Estimates, from a fitted model

# ML-estimated electrical resistivity ρ [microhm-centimetres]; ML-estimated formation energy [eV per atom]; ML-estimated Young's modulus [GPa]; ML-estimated Hill shear modulus [GPa]
Sn7V3, 183, -0.08, 120, 48
La(P3Pd)4 (Im-3), 285, -0.54, 150, 60
Yb6V7, 74, 0.07, 57, 23
LaDySb2 (lanthanum dysprosium antimonide), 54, -1.29, 90, 36
Ce2.8Pr0.2InO0.87 (cerium praseodymium indium oxide) (Pm-3m), 75, -1.39, 90, 35
Nb0.32Mo0.68, 12.6, -0.04, 210, 76
V-In compound V4In3, 82, -0.04, 150, 62
KSiAl (P4/nmm), 639, -0.21, 54, 23
Lu-Bi-Rh compound LuBiRh, 103, -0.79, 110, 41
Ce0.62La0.38B6 (cerium lanthanum boride), 24.1, -0.56, 300, 130
Fe2 H2 Ho1, 73, -0.34, 140, 54
Lu-Rh-Cd compound LuRh2Cd (Fm-3m), 7.8, -0.65, 150, 58
S0.003BiSe0.147, 132, -0.08, 39, 14
CoNiSb6 (cobalt nickel antimonide), 69, -0.15, 120, 48
Ir1 S1 Zr2, 133, -1.30, 180, 69
Ce-Zr-Cr-Rh compound Ce3ZrCr6Rh, 120, -0.13, 80, 32
Ca0.8Sr0.2Co1.92As2 (calcium strontium cobalt arsenide), 65, -0.63, 110, 43
ZrH1.21Au0.75, 44.9, -0.56, 110, 41
Ca3Ir(CGe)3, 121, -0.33, 100, 41
LuO (lutetium monoxide) (Fm-3m), 39.7, -3.09, 230, 90
RhC12 (rhodium carbide) (P6/mmm), 30.9, 0.20, 260, 110
GdNb3Se7 (gadolinium niobium selenide), 319, -1.22, 100, 40
Be2NdSb2 (beryllium neodymium antimonide), 52, -0.51, 100, 38
SnYbCr, 218, -0.43, 80, 34